Within ML-r²SCAN+U, La14O20Se(12-31) (P-3) is found to have a surface energy γ of 0.79 J m-2.
Ag and Lu on each other's sites in AgLuTe2 (I-42d) (charge: 0) was studied in ML-r²SCAN+rVV10, where its E_f (close antisite pair) equals 1.08 eV.
Within ML-r²SCAN+rVV10 with HSE06 band edges, the ML PtTe2/TaS2 interface (remark: this method failed a lab check) is found to have an electron injection barrier of 1.05 eV.
A vacant hydrogen site in In(SO3)(OH) (P-1) was studied in ML-HSE06 (remark: further charges may be stable), where its (+1/0) thermodynamic transition level above the valence band edge equals 1.14 eV.
Within ML-r²SCAN+rVV10, the ML PdS2/Sb(01-12) interface is found to have a Wad (unrelaxed) of 0.36 J m-2.
Within ML-HSE06 + spin-orbit coupling, the Si0.875Ge0.125/Si interface grown on GaAs(110) (remark: this method failed a lab check) is found to have a conduction band offset Ec(Si) − Ec(Si0.875Ge0.125) of -0.05 eV.
Lu2HfMg6Sc2Te2O20 (C2/c) was studied in ML-r2SCAN, where its high-frequency dielectric constant equals 3.67.
The Mg–Tl antisite pair in Sr3Mg2Au3Tl intermetallic (Amm2) (charge: 0) was studied in ML-r2SCAN, where its E_f (close antisite pair) equals 0.20 eV.
an Ag(111) (Fm-3m)/ZnSe(110) (F-43m) stack was studied in ML-r²SCAN+rVV10 (remark: this method failed a lab check), where its separation work equals 0.79 J m-2.
Within ML-HSE06, C13H11ClN2O (P-1) is found to have an estimated bandgap of 3.62 eV.
Mg3ZrRh4 intermetallic (P4/mmm) was studied in ML-r2SCAN, where its modulus of rigidity equals 69 GPa.
the ML SnSe/Ag(110) interface was studied in ML-r²SCAN+rVV10 with HSE06 band edges (remark: this method failed a lab check), where its electron injection barrier equals 0.58 eV.
Within ML-r²SCAN+rVV10, the (10-10) surface of NaMg4Sb3 (P63/mmc) is found to have a surface energy γ of 0.58 J m-2.
a Na(110) (Im-3m)/AlGaN2(010) (Pmc21) [wurtzite (10-10)] stack was studied in ML-r²SCAN+rVV10 (remark: this method failed a lab check), where its separation work equals 1.13 J m-2.
Within ML-r²SCAN with HSE06 band edges, P on Cr's site in HgCrO4 (Pnma) (in the growth that favours it most) (remark: further charges may be stable) is found to have a defect formation energy with EF halfway between the VBM and CBM of 1.18 eV.
Within ML-optB86b-vdW, As3Ta (Cmcm) is found to have an enthalpy of formation of -0.31 eV/atom.
K3TlNbO3F3 (I4mm) was studied in ML-r²SCAN+rVV10, where its modulus of rigidity equals 24.5 GPa.
the ML phosphorene/Pd(100) interface was studied in ML-r²SCAN+rVV10 with HSE06 band edges (remark: this method failed a lab check), where its electron injection barrier equals 0.48 eV.
Within ML-r2SCAN, the (110) surface of TlTaO3 (thallium tantalum oxide) (Pm-3m) (from the bulk band edges) is found to have an ionization potential (IP) of 5.86 eV.
CsSrSbO3 (P3) was studied in ML-r2SCAN, where its high-frequency dielectric constant equals 3.23.
Within ML-r²SCAN+rVV10, the (10-17) surface of Co2Sn3Te3 (R-3) (from the bulk band edges) is found to have an ionization potential (IP) of 4.78 eV.
Within ML-r²SCAN with HSE06 band edges, Al on Ge's site in CdGeP2 (I-42d) (remark: further charges may be stable) is found to have a (0/−1) thermodynamic transition level above the valence band edge of 0.01 eV.
Within ML-r2SCAN, the B–Ni antisite pair in Ni5B2P (I4/mcm) (charge: 0) is found to have an E_f (close antisite pair) of 2.36 eV.
Within ML-r²SCAN+rVV10, amorphous C65H18Si17 at 2.399 g/cm³ (remark: a learned potential made the glass) is found to have an energy of formation ΔEf of 0.37 eV/atom.
V5W3Se14 (vanadium tungsten selenide) (P63/m) was studied in ML-r2SCAN, where its intrinsic resistivity at 300 K equals 180 μΩ-cm.
a BaF2(111) (Fm-3m)/Ba2ZrO4(001) (I4/mmm) stack was studied in ML-r²SCAN+rVV10 (remark: this method failed a lab check), where its separation work equals 0.54 J m-2.
Substitutional chlorine on the oxygen site in Ta9VO25 (tantalum vanadium oxide) (I-4) was studied in ML-HSE06 (remark: further charges may be stable), where its (+1/0) thermodynamic transition level above the valence band edge equals 2.71 eV.
CaYZrNbO7 (C2/c) was studied in ML-r²SCAN+U, where its estimated bandgap equals 4.00 eV.
Within ML-r2SCAN, a neutral vacant oxygen site in MoPtS2O6 (C2) (O-rich) is found to have a defect formation enthalpy ΔHf of 3.00 eV.
Ba5SnAuIBr4 (P-3m1) was studied in ML-r²SCAN+rVV10, where its enthalpy of formation equals -1.81 eV/atom.
NiNb2S6 (nickel niobium sulfide) (P21/c) was studied in ML-HSE06, on the structure from r²SCAN+U, where its high-frequency dielectric constant equals 11.6.
Within ML-r²SCAN+rVV10, glassy ZnO-SiO2-In2O3 (molar ratio 57.5:32:10.5) (remark: a learned potential made the glass) is found to have a density (d) of 4.79 g/cc.